Estimates, from a fitted model

# ML-estimated fundamental band gap [eV]; ML-estimated Debye temperature [K]; ML-estimated energy of formation [eV/atom]; ML-estimated bulk modulus B [GPa]
ZnInGaSe4: 2.2 234 -0.76 41.7
Ta1.5Nb0.5PdS6: 0.8 242 -0.91 48.8
BiH56P4C24I9: 2.1 181 -0.08 8.3
Ge2SSb2SeTe3: 0.70 193 -0.24 39.3
AgTbTe2: 1.1 182 -1.04 45.5
K5CrAs2Se9: 1.4 162 -0.82 16.2
HoSbO4: 4.3 425 -2.70 167
KVZnO4: 3.4 312 -2.28 37.5
GdEr3S6: 2.1 279 -2.34 80
Mn2.62Zn0.38O4: 2.2 493 -2.03 183
KZn2BBr1.88I0.12O3 (No. 155): 5.9 216 -1.98 27.4
K3NaSn3S8 (No. 125): 2.7 197 -0.96 19.2
Cu2Zn0.31Mg0.69SnS4: 1.5 304 -0.69 69
In1.9Mo0.1O3: 3.1 423 -1.90 181
Li2Sr2C3O9: 6.8 418 -2.35 56
Cu0.95MoNi0.05O4: 2.1 387 -1.61 106